Machine-learning estimates for real and hypothetical materials (not calculations):

amorphous Te64Sr28As8 oxide
functional: ML-r2SCAN+rVV10
remark: a learned potential made the glass
density: 5.13 g/cm³

glassy P-Ni (38 at.% Ni, balance P)
functional: ML-r²SCAN
remark: a learned potential made the glass
density: 4.81 g/cm³

amorphous La0.51Hf0.27Zr0.22O1.16N0.39
functional: ML-r2SCAN+rVV10
remark: a learned potential made the glass
density: 6.89 g/cm³

glassy aluminum lithium silicon oxide (Li/(Al+Li+Si) = 0.25, Si/(Al+Li+Si) = 0.1)
functional: ML-r2SCAN+rVV10
remark: a learned potential made the glass
density: 2.76 g/cm³

amorphous Co60Ta23Si14Mg3 oxide
functional: ML-r2SCAN+rVV10
remark: a learned potential made the glass
density: 5.75 g/cm³

amorphous Si63Ba32B5 oxide
functional: ML-r2SCAN+rVV10
remark: a learned potential made the glass
density: 3.56 g/cm³

glassy Te-S-Ge (19 at.% S and 13 at.% Ge, balance Te)
functional: ML-r2SCAN+rVV10
remark: a learned potential made the glass
density: 5.02 g/cm³

glassy hafnium aluminum magnesium oxide (Al/(Hf+Al+Mg) = 0.22, Mg/(Hf+Al+Mg) = 0.18)
functional: ML-r2SCAN+rVV10
remark: a learned potential made the glass
density: 7.54 g/cm³

amorphous In84W11Si5 oxide
functional: ML-r2SCAN+rVV10
remark: a learned potential made the glass
density: 6.76 g/cm³

glassy S-Bi-Se (44 at.% Bi and 10 at.% Se, balance S)
functional: ML-r2SCAN+rVV10
remark: a learned potential made the glass
density: 5.98 g/cm³

glassy Sc-Y-O (cation ratio Sc:Y = 51:49)
functional: ML-r2SCAN+rVV10
remark: a learned potential made the glass
density: 4.55 g/cm³

glassy silicon calcium aluminum oxide (Ca/(Si+Ca+Al) = 0.28, Al/(Si+Ca+Al) = 0.27)
functional: ML-r2SCAN+rVV10
remark: a learned potential made the glass
density: 2.70 g/cm³

amorphous Al57B25Fe14Ti4 oxynitride with 34% N
functional: ML-r2SCAN+rVV10
remark: a learned potential made the glass
density: 3.18 g/cm³

glassy SiAlBZnON (14.4 at.% Si, 13.1 at.% Al, 7.6 at.% B, 7.2 at.% Zn, 38.6 at.% O and 19 at.% N)
functional: ML-r2SCAN+rVV10
remark: a learned potential made the glass
density: 3.06 g/cm³

glassy boron lanthanum aluminum silicon oxide (La/(B+La+Al+Si) = 0.28, Al/(B+La+Al+Si) = 0.26, Si/(B+La+Al+Si) = 0.18)
functional: ML-r2SCAN+rVV10
remark: a learned potential made the glass
density: 3.90 g/cm³

glassy tantalum germanium silicon oxide (Ta0.78Ge0.13Si0.09O2.39)
functional: ML-r2SCAN+rVV10
remark: a learned potential made the glass
density: 6.60 g/cm³

glassy ZTO (Sn:Zn = 85:15)
functional: ML-r2SCAN+rVV10
remark: a learned potential made the glass
density: 6.49 g/cm³

glassy S-Ga-Te-In (32 at.% Ga, 18 at.% Te and 10 at.% In, balance S)
functional: ML-r2SCAN+rVV10
remark: a learned potential made the glass
density: 4.48 g/cm³

glassy AlGaSiHfON (12.5 at.% Al, 11.1 at.% Ga, 11.1 at.% Si, 9.8 at.% Hf, 11.6 at.% O and 43.8 at.% N)
functional: ML-r2SCAN+rVV10
remark: a learned potential made the glass
density: 5.50 g/cm³

glassy gallium germanium oxide (Ge/(Ga+Ge) = 0.32)
functional: ML-r2SCAN+rVV10
remark: a learned potential made the glass
density: 4.89 g/cm³

amorphous Zr66Ti34 oxide
functional: ML-r2SCAN+rVV10
remark: a learned potential made the glass
density: 5.03 g/cm³

melt-quenched amorphous Mo-B-Bi-W (32 at.% B, 19 at.% Bi and 13 at.% W, balance Mo)
functional: ML-r²SCAN
remark: a learned potential made the glass
density: 10.27 g/cm³

glassy SiSrBON (32.6 at.% Si, 4.5 at.% Sr, 4.1 at.% B, 24.1 at.% O and 34.6 at.% N)
functional: ML-r2SCAN+rVV10
remark: a learned potential made the glass
density: 2.93 g/cm³

glassy SiLaCaAlON (20.5 at.% Si, 12.1 at.% La, 4 at.% Ca, 3.6 at.% Al, 42.5 at.% O and 17.3 at.% N)
functional: ML-r2SCAN+rVV10
remark: a learned potential made the glass
density: 4.14 g/cm³